Estimates, from a fitted model

# ML-estimated highest phonon frequency [cm-1]; ML-estimated average volume per atom [Å³ per atom]; ML-estimated Debye temperature Θ_D [kelvin]; ML-estimated incompressibility [gigapascals]; ML-estimated enthalpy of formation [eV/atom]
FeV2Se4: 297, 18.1, 266, 72, -0.76
HfB0.0297C0.9603: 548, 12.6, 572, 245, -1.08
V3AgSn2O12: 961, 14.1, 388, 98, -2.03
CeTe2Se: 184, 29, 191, 51, -1.32
CdI5Cl9: 337, 33, 122, 10.4, -0.45
CeMg2Sb2 (space group P-3m1, trigonal): 250, 29, 243, 44.2, -0.83
Na3TaBiSb3O13: 837, 12.8, 420, 113, -1.98
AlO9I3: 879, 14.2, 280, 37.1, -0.88
BaH2CBrO3: 3210, 14.3, 259, 31.9, -1.77
Na0.4GdTl0.6S2: 282, 25, 221, 47.6, -1.80
Cs3Au3Cl8: 315, 31, 124, 16.4, -1.18
KNiI3: 218, 34, 126, 16.0, -0.84
NdWN3 (space group C2/c, monoclinic): 921, 13.3, 365, 146, -1.06
Al5Fe3O12 (space group Ia-3d): 830, 9.7, 745, 198, -2.79
Sr5Zn2(ScO3)4F2: 714, 13.5, 455, 123, -3.38
LiH0.33F0.67: 840, 8.4, 761, 54, -2.27
Sr8CuMo5O20: 827, 13.6, 428, 113, -2.66
SrY2NiO5: 766, 13.0, 420, 138, -3.10
KAg(CAl)2: 848, 16.0, 420, 83, -0.07
OClN: 1601, 19.5, 174, 7.7, 0.01
Rb2CdAu4S4: 343, 26, 122, 20.9, -0.59
Gd4K2F5: 285, 19.9, 271, 52, -2.75
Ti2As2H4O11: 2179, 10.8, 475, 57, -1.88
Nb0.8514V0.0086CoSb: 280, 17.7, 367, 150, -0.35